Machine-learning estimates, not calculations

estimated HSE06 predicts that Ge on Si's site next to Y on C's site in 4H-SiC has a binding energy (positive if they attract) (Ge_Si(0) + Y_C(+3) → Ge_Si–Y_C(+3)) of 0.29 eV.